Calculated results with some random noise added

| Compound | Space group | System | Method | Remark | Result |
|---|---|---|---|---|---|
| 4H-SiC | P63mc | Sc on Si's site next to Sc on Si's site | approximate HSE06 hybrid DFT | - | trap level Et − Ev (-1/-2) 1.25 eV |
| monoclinic zirconia | - | Y_{Zr}-Ge_{Zr} associate | approximate HSE06 hybrid DFT | - | association energy for neutral defects (positive = bound) 0.54 eV |
| alpha-alumina | #167 | Si_{Al}-Hf_{Al} associate | approximate HSE06 hybrid DFT | Hf_Al–Si_Al(-4) can rearrange into a lower defect; some electrons of Hf_Al–Si_Al(-4) may be the host's own | trap level Et − Ev (-2/-4) 7.99 eV |
| Sc2O3 | Ia-3 | Ru migration by the interstitial mechanism, bixbyite, charge +2 | approximate r2SCAN meta-GGA | At the highest saddle the closed shell isn't the lowest electronic state; If the spin changes on the way, to 2 unpaired electrons, the barrier in r2SCAN could be as low as 3.01 eV; If the spin changes on the way, to 2 unpaired electrons, the barrier in HSE06 could be as low as 3.08 eV | three-dimensional migration energy 3.67 eV |
| monoclinic HZO | #7 | Y_{Hf}-W_{Hf} associate, compositionally ordered alloy | approximate HSE06 hybrid DFT | - | association energy for neutral defects (positive = bound) 2.92 eV |
| monoclinic HfO2 | P21/c | F on O's site next to a vacancy of Hf | approximate HSE06 hybrid DFT | the host may rearrange around F_O–v_Hf(0); the host may rearrange around v_Hf(0) | association energy for neutral defects (positive = bound) 4.56 eV |
| BN | F-43m | Fe migration by the interstitial mechanism, zinc-blende, charge +2 | approximate HSE06 hybrid DFT | At the highest saddle the closed shell isn't the lowest electronic state | three-dimensional migration energy 3.7 eV |
| hexagonal gallium nitride | - | Mn_{Ga}-Li_{Ga} associate | approximate HSE06 hybrid DFT | - | association energy for Li_{Ga}′ + Mn_{Ga}• -> (Li_{Ga}–Mn_{Ga})× (positive = bound) 1.34 eV |
| wurtzite AlN | P63mc | C on N's site next to a vacancy of N | approximate HSE06 hybrid DFT | - | association energy for C_{N}′ + V_{N}′ -> (C_{N}–V_{N})′′ (positive = bound) 0.03 eV |
| Si | Fd-3m | In migration by the vacancy mechanism, diamond-cubic, on Si's site, paired with a vacancy of Si, charge -1 | approximate r2SCAN meta-GGA | In r2SCAN, at the lowest form, the triplet lies only +0.02 eV from the closed shell before it relaxes, and it has a path only in the smaller cell | three-dimensional migration energy 1.71 eV |
| α-quartz GeO2 | P3121 | Al on Ge's site next to P on Ge's site | approximate HSE06 hybrid DFT | - | association energy for Fermi level at the host's own trapped hole's level (positive = bound) 0.12 eV |
| monoclinic gallium oxide | - | Hᵢ-C_{O} associate | approximate HSE06 hybrid DFT | - | association energy for neutral defects (positive = bound) 1.64 eV |
| C-type yttrium oxide | - | Oᵢ-Hᵢ associate | approximate HSE06 hybrid DFT | - | association energy for Hᵢ• + Oᵢ× -> (Hᵢ–Oᵢ)• (positive = bound) -0.27 eV |
| SnO | P4/nmm | Ge migration by the interstitial mechanism, tetragonal, charge 0 | approximate r2SCAN meta-GGA | - | migration energy barrier Em parallel to the (0 0 1) plane 0.33 eV |
| α-quartz silica | - | F_{O}-C_{Si} associate | approximate HSE06 hybrid DFT | - | trap level Et − Ev (+1/0) 4.79 eV |
| bixbyite In2O3 | Ia-3 | C on O's site next to W on In's site | approximate HSE06 hybrid DFT | C_O–W_In(+5) has rearranged away from the named sites; the host may rearrange around C_O–W_In(+5); C_O–W_In(+5) may not be converged; a level of C_O–W_In may be missing | trap level Et − Ev (+5/+3) 1.24 eV |
| cubic indium phosphide | #216 | V_{In} defect | approximate HSE06 hybrid DFT | v_In can rearrange into a lower defect | trap depth Ec − Et (-1/-2) 0.65 eV |